TbZrCSe in P63mc by ML-r2SCAN meta-GGA -> N(EF) 0.437 per eV per atom
Ca2ScIr4Ru3 in P-4m2 by ML-r2SCAN meta-GGA -> N(EF) 0.78 per eV per atom